Estimated by a model fitted to DFT

Compound  Space group  System  Theory  Migration barrier [eV]
SiC  P63mc  interstitial Y diffusion, 4H, charge +3  ML-estimated r2SCAN  2.48